Surrogate-model predictions

compound  symmetry  system  method  remark  result
sinoite (Si2N2O)  -  vacancy–Li complex (V_N–Li_i)  ML-estimated HSE06  shallow levels aren't counted  ε(2+/+) − Ev 1.85 eV
α-quartz GeO2  -  Co–O complex (Co_i–O_i)  ML-predicted HSE06  shallow levels aren't counted  ε(0/-) − Ev 3.78 eV
alpha-Al2O3  -  Li–Mn complex (Li_Al–Mn_i)  ML-predicted HSE06  shallow levels aren't counted  ε(+/0) − Ev 2.64 eV
wurtzite AlN  P63mc  C on N's site next to Cl on N's site  ML-predicted HSE06  shallow levels aren't counted  ε(2+/+) − Ev 0.68 eV
monoclinic Ga2O3  -  Sn–Ta complex (Sn_Ga–Ta_Ga)  ML-estimated HSE06  shallow levels aren't counted  ε(2+/+) − Ev 3.46 eV
wurtzite GaN  -  Si–Sr complex (Si_Ga–Sr_Ga)  ML-estimated HSE06  shallow levels aren't counted  ε(+/0) − Ev 0.39 eV
wurtzite ZnO  P6_3mc, hexagonal  I–Se complex (I_O–Se_O)  ML-estimated HSE06  shallow levels aren't counted  ε(3+/2+) − Ev 0.01 eV
beta-Si3N4  P63/m  Sn on Si's site next to a vacancy of Si  ML-estimated HSE06  shallow levels aren't counted  ε(+/0) − Ev 0.38 eV
monoclinic HfO2  -  vacancy–Ni complex (V_O–Ni_i)  surrogate HSE06  shallow levels aren't counted  ε(3+/2+) − Ev 2.22 eV
low quartz (SiO2)  -  Al–N complex (Al_Si–N_O)  ML-estimated HSE06  shallow levels aren't counted  ε(+/0) − Ev 1.7 eV
diamond cubic Si  -  Bi–Li complex (Bi_Si–Li_i)  ML-HSE06  shallow levels aren't counted  ε(+/0) − Ev 0.94 eV
hexagonal La2O3  P-3m1, trigonal  Mg–N complex (Mg_La–N_O)  ML-HSE06  shallow levels aren't counted  ε(4+/3+) − Ev 1.51 eV